Neural-network predictions for possibly hypothetical materials

- amorphous Si₀.₆K₀.₁₆B₀.₁₃Mg₀.₁₁O₀.₄₇₄N₀.₇₄₁: ML-r2SCAN with HSE06's shift (remark: a learned potential made the glass; this method failed a lab check) predicted optical gap E_opt from Tauc extrapolation 4.66 eV
- amorphous Si79Zr21 oxynitride with 35% N: ML-r2SCAN with HSE06's shift (remark: a learned potential made the glass; this method failed a lab check) predicted optical gap E_opt from Tauc extrapolation 3.99 eV
- amorphous 63.2Al₂O₃–12.3Ta₂O₅–24.6ZrO₂ (mol%): ML-r2SCAN with HSE06's shift (remark: a learned potential made the glass; this method failed a lab check) predicted optical gap E_opt from Tauc extrapolation 5.15 eV
- amorphous Bi₀.₆₆Ge₀.₁₉Hf₀.₁₅O₁.₃₆₄N₀.₂₀₄: ML-r2SCAN with HSE06's shift (remark: a learned potential made the glass; this method failed a lab check) predicted optical gap E_opt from Tauc extrapolation 3.04 eV
- amorphous Hf82Ti10Si8 oxynitride with 47% N: ML-r2SCAN with HSE06's shift (remark: a learned potential made the glass; this method failed a lab check) predicted optical gap E_opt from Tauc extrapolation 3.17 eV
- amorphous As₆₇S₂₅Se₈: ML-r2SCAN with HSE06's shift (remark: a learned potential made the glass; this method failed a lab check) predicted optical gap E_opt from Tauc extrapolation 1.29 eV
- amorphous Ge₂₇Sb₁₁Se₂₂Sn₄₀: ML-r2SCAN with HSE06's shift (remark: a learned potential made the glass; this method failed a lab check) predicted optical gap E_opt from Tauc extrapolation 0.27 eV
- amorphous Sb25P75: ML-r2SCAN with HSE06's shift (remark: a learned potential made the glass; this method failed a lab check) predicted optical gap E_opt from Tauc extrapolation 0.80 eV